However they are worded, all statements below give machine-learned estimates of the named method's results, not calculations or measurements. Some random noise has been added.

For the segregation energy per dopant atom for one chlorine atom in an interstitial position where HfMo2 meets Si (110) (remark: an idealized interface), the estimated r2SCAN meta-GGA value is -4.0 eV.
Q: What is the estimated r2SCAN meta-GGA segregation energy for a single aluminum atom replacing Si at the interface of SiGe (110) with an overlayer of YSb (remark: an idealized interface)? A: -0.36 eV.
Entry for an interface between Sr and Si (110) containing a substitutional zinc atom (remark: an idealized interface): estimated r2SCAN meta-GGA segregation energy (dopant energy at the best interface site minus that inside the semiconductor) = -1.87 eV.
The estimated r2SCAN meta-GGA bulk-to-interface transfer energy (dopant energy at the best interface site minus that in the semiconductor) for one hafnium atom in an interstitial position located at the Si (111)/V3Pt boundary (remark: an idealized interface) is -2.14 eV.
The value we adopt for the estimated r2SCAN meta-GGA segregation energy (minimum dopant energy over interface sites minus its energy within the semiconductor) of an extra iron atom between lattice sites at the interface between Lu3Si5 and Ge (111) (remark: an idealized interface) is -2.9 eV.
Within the estimated r2SCAN meta-GGA approximation, the interface segregation energy (lowest-energy interface site minus semiconductor bulk site) for the Zn_i defect where LaSi meets Ge (110) (remark: an idealized interface) takes the value about -2.4 eV.
Within estimated r2SCAN meta-GGA, the interfacial segregation energy (energy at the preferred interface site, taking the semiconductor interior as zero) for Hf5Ge3 on Si (110) with tellurium occupying one Si site at the interface (remark: an idealized interface) comes to -2.21 eV.
The estimated r2SCAN meta-GGA result for the segregation energy (negative when the best interface site is more stable than a site inside the semiconductor) of the Ga_Si substitutional defect at the boundary between Si (001) and a film of LaCu2 (relaxed from COD 1524225) (remark: an idealized interface) is about -1.35 eV.
Within the estimated r2SCAN meta-GGA approximation, the interfacial segregation energy for the Sr5Si3/SiGe (001) interface with the platinum interstitial (remark: an idealized interface) takes the value -2.10 eV.
For a system consisting of niobium at an interstitial site at the Mo/SiGe (001) interface (remark: an idealized interface), the estimated r2SCAN meta-GGA dopant segregation energy (positive if the dopant prefers the semiconductor interior to every interface site) is -2.7 eV.
Note that the estimated r2SCAN meta-GGA interface segregation energy (referenced to the dopant inside the semiconductor, negative if the best interface site attracts it) for a substitutional aluminum atom at the NiB/Si (110) interface (remark: an idealized interface) is about -1.5 eV.
When Ti3Sb on Si (001) with one arsenic atom in place of a host Si atom at the interface (remark: an idealized interface) is treated with estimated r2SCAN meta-GGA, the best-site segregation energy is -1.44 eV.
